These notes report only estimates from a machine-learned model of what the named methods would give, not calculations or measurements. Some random noise has been added.

The value we adopt for the surrogate HSE06 vacancy-dopant cluster binding energy (amount by which the neutral cluster lies below all its isolated neutral parts) of a single Ga4V defect in diamond-cubic Ge (Fd-3m) is 2.40 eV.
[surrogate HSE06] The sequential binding energy (energy with which the preformed neutral cluster holds one further neutral interstitial) for the complex formed when Co at an interstitial site joins the vacancy-dopant cluster Be3V in diamond cubic silicon is about 1.8 eV.
Within the surrogate HSE06 approximation, the E_bind (neutral pair from neutral constituents, isolated defects minus complex) for a lithium dopant on a silicon site neighboring an interstitial zirconium atom in zinc blende SiGe (ordered arrangement of the alloy atoms) takes the value 2.7 eV.
For a Mn interstitial defect neighboring Be substituting for Ge (Mn$_{\mathrm{i}}$–Be$_{\mathrm{Ge}}$) in zinc blende SiGe (F$\bar{4}$3m, no. 216, an ordered alloy), surrogate HSE06 gives the association energy (energy cost of separating the pair) for neutral defects as about 1.9 eV.
Surrogate r2SCAN relaxed adhesion energy (work per area to split the interface, minimized over which surface keeps the impurity) for NiAl(110) in contact with V2C(111) (ζ-Fe2N structure) across an interface containing 0.18 ML of F (remark: not checked against measurements): 1.3 J/m^2.
The surrogate r2SCAN+rVV10 work of separation after relaxation for Ru(0001) bonded to HfO2(001) (baddeleyite structure) with S at a coverage of 0.62 ML in between (remark: this method failed a lab check: a work of adhesion's change between two substrates) is about 0.5 J/m^2.
The short answer is that the surrogate HSE06 complex binding energy (neutral defects, isolated defects minus complex) for Bi on Si's site next to interstitial Co in diamond cubic Si (Fd-3m) is 0.6 eV.
The table lists the surrogate r2SCAN+rVV10 film-substrate work of separation (including relaxation, with the impurity remaining on the surface where it is more stable) for C-terminated W2C(110) (ζ-Fe2N structure) covered first with 8.4e14 Al atoms per square centimetre and then with Ru(0001) (remark: this method has passed no lab check, and failed one on pairs that react) as 3.7 J/m^2.
With surrogate r2SCAN, the solute segregation energy (energy with the dopant at its preferred interface site less that with it in the semiconductor) for interstitial Ag at the junction of a-AlLaO3 and Ge(001) (remark: an idealized interface; a learned potential made the glass) is about -1.4 eV.
For the full dissociation energy (cost of separating the cluster into a vacancy and individual dopants, all neutral) for the GaZn2V cluster in Si (silicon), the surrogate HSE06 value is 5.08 eV.
Question: For an interface between GdSi and SiGe(001) containing a single Ga atom replacing Si (remark: an idealized interface), what is the bulk-to-interface segregation energy in surrogate r2SCAN? Answer: -1.0 eV.
As for a single Zr interstitial trapped by a vacancy decorated with three B on adjacent substitutional sites in germanium, the incremental binding energy (separate cluster and interstitial minus the combined complex, all neutral) with surrogate HSE06 comes out at 4.6 eV.
In the surrogate r2SCAN description of the V(110)-on-TiO2(100) (rutile structure) interface carrying Al at an areal density of 12.3 nm^-2 (remark: not checked against measurements), the relaxed work of separation (impurity left on the energetically preferred surface) is 1.2 J/m^2.
Here the film-substrate work of separation (including relaxation, with the impurity remaining on the surface where it is more stable) for the Cu(001)/V2C(111) (ζ-Fe2N structure) stack with 2.2e14 Zr atoms per square centimetre between the layers (remark: not checked against measurements) is given by surrogate r2SCAN as 3.03 J/m^2.
